Q: What does ML-DFT (r2SCAN) give for Ca15Zr5Sn12 (space group Pmm2, No. 25)?
A: The imaginary part of the dielectric constant due to interband transitions at 5 eV is 7.2.

Task: estimate the ML-r2SCAN+rVV10 result for MnCr3Se8 (space group R-3m, No. 166).
Answer: stiffness matrix element C33 46 GPa